Formula & Symmetry & Method & Plasmonic quality −ε1/ε2 at 633 nm \\
\hline
ScZrRh2 & Cmm2 & ML-r2SCAN & 0.1 \\